- ZrTeO (P21/m), (10-1) surface: ML-r²SCAN+rVV10 surface energy 0.4 J m-2
- Ge₂₉As₁₅Se₅₆ glass (at.%): ML-HSE06 (remark: a learned potential made the glass) predicted bandgap energy with band tails omitted 2.1 eV
- (118)-oriented ScGe₂ surface (I4₁/amd, no. 141): ML-RPBE E_ads(O) from RPBE -1.0 eV
- Y₃GaTe₂ (Immm, no. 71): ML-r²SCAN+rVV10 plasma frequency ω_p 2.2 eV
- (PbO)₀.₅₂₆(Bi₂O₃)₀.₂₀₅(TiO₂)₀.₁₉₂(La₂O₃)₀.₀₇₇ glass: ML-r²SCAN+rVV10 (remark: a learned potential made the glass) formation energy per atom -1.9 eV/atom
- CsKPbF₆ (P312, no. 149): ML-r2SCAN electron band mass 1.3 m_e
- FeCo₂Si contact to 6H-SiC(0001): ML-r2SCAN interface energy E_int 3.0 J m-2
- crystalline WIrC₂ on top of a-HfSiO₄, with 7 interfacial O atoms per nm²: ML-r2SCAN (remark: a learned potential made the glass; this method failed a lab check) Φ_m,eff 5.0 eV